crystal  space group  method  remark  result
InxGa1−xN (x = 0.3125)/In0.1875Al0.0625Ga0.75N interface on GaN(0001)  -  ML-HSE06+SOC  this method failed a lab check  hole barrier from the first layer into the second 0.19 eV
bismuth gallium oxide (BiGaO3)  No. 148  ML-DFT (r2SCAN)  without LO-TO splitting  highest zone-center phonon frequency 672 cm-1